Formula, Theory, Shortest interatomic distance across the interface [Å]
Rb2S5 (001)/CsO (011), ML-r2SCAN+rVV10, 3.1
Im-3m Li(110) on R-3m Al4C3(0001), ML-r2SCAN+rVV10, 2.3
PrMg2 (111)/Cu2ZnSnS4 (100), ML-r2SCAN+rVV10, 2.5
P63/mmc Er(0001) on Pnma YCuS2(100), ML-r2SCAN+rVV10, 2.6
Ag (100)/IrSb3 (110), ML-r2SCAN+rVV10, 2.6
P42/nmc ZrO2(100) on I4/mmm RbAgO(110), ML-r2SCAN+rVV10, 2.2
W5Si3 (110)/4H SiC (10-10), ML-r2SCAN+rVV10, 2.0
R-3 CaSnO3(01-12) on Pbcm CaNb2O4(100), ML-r2SCAN+rVV10, 2.0
NbSe2 (0001)/AlP (110), ML-r2SCAN+rVV10, 2.8
SiTe2 (0001)/ZrSiO4 (100), ML-r2SCAN+rVV10, 3.1
"Y2MoO6 (010)/Cu (100), coincidence cell 2", ML-r2SCAN+rVV10, 1.9
Pm-3m LuMg(110) on I4/mmm In(101), ML-r2SCAN+rVV10, 2.9
NbPd3 (112)/rhombohedral MoS2 (0001), ML-r2SCAN+rVV10, 2.4
PbCl2 (100)/ZnF2 (100), ML-r2SCAN+rVV10, 2.4
Pnma NiGe(001) on P21/c Ba2TiO4(10-1), ML-r2SCAN+rVV10, 1.8
"CdBr2 (0001) [4H polytype]/Ge (111), coincidence cell 3", ML-r2SCAN+rVV10, 3.6